Machine-learning estimates, not calculations

tetragonal AlInAs2 (100) [zincblende (110)]/trigonal BaZnO2 (10-10)
functional: ML-predicted r2SCAN+rVV10
ideal work of separation: 1.4 J/m^2

cubic GaSb (100)/rhombohedral RbIO3 (11-20)
functional: ML-predicted r2SCAN+rVV10
ideal work of separation: 0.5 J/m^2